ML-r2SCAN with HSE06 band edges gives Zr6FeAl2 in contact with Cd2SeTe(110) (remark: this method failed a lab check) an electron barrier of -0.34 eV.
ML-r2SCAN with HSE06 band edges gives AuZn in contact with c-BN(110) (remark: this method failed a lab check) an electron barrier of 2.23 eV.
ML-r2SCAN with HSE06 band edges gives Pd3Sn on O-terminated diamond(001) (remark: this method failed a lab check) an electron barrier of 2.77 eV.
ML-r2SCAN with HSE06 band edges gives HfRh on GaN(000-1) (remark: this method failed a lab check) an electron barrier of 0.75 eV.
ML-r2SCAN with HSE06 band edges predicts that Pt3Sn in contact with Si(111) (remark: this method failed a lab check) has an electron barrier of 0.69 eV.
ML-r2SCAN with HSE06 band edges predicts that VB in contact with Si(110) (remark: this method failed a lab check) has an electron barrier of 0.52 eV.
ML-r2SCAN with HSE06 band edges predicts that TiSb in contact with AlGaSb2(110) (remark: this method failed a lab check) has an electron barrier of 0.40 eV.
ML-r2SCAN with HSE06 band edges gives NbCr2 in contact with 3C-SiC(001) (remark: this method failed a lab check) an electron barrier of 0.38 eV.